Surrogate-model predictions

estimated HSE06 predicts that Ca on Ga's site next to Sn on Ga's site in beta-Ga2O3 (space group C2/m) has a binding energy (positive if they attract) (Fermi level at the conduction band's bottom) of 0.42 eV.